According to ML-r2SCAN+rVV10 and r2SCAN, CoGeF4 in P-1 has a total infrared intensity of 1752 km/mol. At the ML-r2SCAN level, MgPtF6 in Fm-3m shows a total infrared intensity of 2108 km/mol. At the ML-r2SCAN level, SrZnO2 in Cmcm shows a total infrared intensity of 2291 km/mol. At the ML-r2SCAN level, Ag2SnSiS4 in Pmn21 shows a total infrared intensity of 3535 km/mol. At the ML-r2SCAN and HSE06 level, NaNi₃F₇ in C2/c shows a total infrared intensity of 2120 km/mol. According to ML-r2SCAN+rVV10 and r2SCAN, Rb2LaYTe4 in P2/m has a total infrared intensity of 1341 km/mol. At the ML-r2SCAN level, Y₃Ga₂BO₉ in P1 shows a total infrared intensity of 11684 km/mol. According to ML-r2SCAN, Ca₂ZrHfC₂O₁₀ in P1̄ has a total infrared intensity of 16212 km/mol.